Approximate values from a learned model:

ML-r2SCAN+rVV10 with HSE06 band edges run on trigonal GeO₂(101̄0)/monoclinic SrBiO₃(101̄) interface finished: valence offset (film less substrate) = -2.95 eV